Surrogate-model predictions

[surrogate r²SCAN+rVV10] P6/mmm TaB2(0001) on I4/mcm W2B(101): separation work = 5.99 J/m2
[surrogate r²SCAN+rVV10] P42/mnm IrO2(110) on Pm-3m NdHg(111): separation work = 4.3 J/m2
[surrogate r²SCAN+rVV10] monoclinic Sr₂B₂O₅ (100) with a monoclinic Ni₃Sn₄ (100) overlayer (remark: this method failed a lab check: work of separation): separation work = 0.91 J/m2
[surrogate r²SCAN+rVV10] Pm-3m TmTl(110) on Im-3m Mo(110): separation work = 3.12 J/m2
[surrogate r²SCAN+rVV10] cubic Pb (111) with a hexagonal YCu₅ (10-10) overlayer: separation work = 1.82 J/m2
[surrogate r²SCAN+rVV10] orthorhombic Sc₂S₃ (001) with a cubic Ag (110) overlayer (remark: this method failed a lab check: work of separation): separation work = 0.92 J/m2
[surrogate r²SCAN+rVV10] Al (111)/MoB₂ (01−12) stack (remark: this method has passed no lab check, and failed one on pairs that react): ideal work of separation (W_sep) = 3.03 J/m2
[surrogate r²SCAN+rVV10] CuPd (110)/TiC (110) stack (remark: this method has passed no lab check, and failed one on pairs that react): ideal work of separation (W_sep) = 3.8 J/m2
[surrogate r²SCAN+rVV10] I-42d AgGaSe2(101) on I-42m Cu2HgSiTe4(001): separation work = 0.46 J/m2
[surrogate r²SCAN+rVV10] cubic CeO₂ (111) with a cubic YPt₃ (111) overlayer (remark: this method failed a lab check: work of separation): separation work = 1.56 J/m2
[surrogate r²SCAN+rVV10] P6/mmm HfB2(0001) on P-3m1 ZrTe2(0001): separation work = 1.97 J/m2
[surrogate r²SCAN+rVV10] orthorhombic ZrGe₂ (001) with a cubic RuAl (111) overlayer: separation work = 3.75 J/m2